1. LaY2In3O9 (lanthanum yttrium indium oxide) in #185: ML-r²SCAN+U hole effective mass m_h* 4 m₀
2. CaKIBr2 in #63: ML-r²SCAN+rVV10 hole effective mass m_h* 1.9 m₀
3. Gd2MgO4 in P63/mmc: ML-r2SCAN hole effective mass m_h* 2.4 m₀
4. CsSbS2 in #15: ML-r²SCAN+rVV10 hole effective mass m_h* 1.8 m₀
5. GeGaTe in #6: ML-r²SCAN+rVV10 hole effective mass m_h* 0.29 m₀
6. ordered Mg0.25Zn0.75O in #31: ML-r2SCAN hole effective mass m_h* 2.3 m₀
7. Tl2PNpS4 in #10: ML-r²SCAN+rVV10 hole effective mass m_h* 1.8 m₀
8. MgAu2SnSe4 (magnesium gold tin selenide) in #23: ML-r²SCAN+rVV10 hole effective mass m_h* 0.7 m₀
9. Y4Ti3SnO14 (yttrium titanium tin oxide) in #166: ML-r2SCAN hole effective mass m_h* 1.6 m₀
10. CsBO2 in #167: ML-r2SCAN hole effective mass m_h* 8 m₀
11. ordered Cs0.5Rb1.5MgI4 in #6: ML-r²SCAN+rVV10 hole effective mass m_h* 2.8 m₀
12. YRbGeBr6 in #149: ML-r²SCAN+rVV10 hole effective mass m_h* 12 m₀